Output of a DFT surrogate for materials that may not exist.

At the ML-r2SCAN, quasi-harmonic to first order level, AgTlS2 [R-3m] shows an average linear CTE at 300 K (r2SCAN) of 23.7 ppm/K. According to ML-r2SCAN meta-GGA, RaTi4O9 [Pmmn] has an average linear thermal expansion coefficient at 300 K of 8.0 ppm/K.